* Al0.5Ti0.38Zr0.12Ox glass: ML-r2SCAN (remark: a learned potential made the glass) zero-frequency dielectric constant 17
* AuHf4N2S (P-6m2): ML-PBEsol G 93 GPa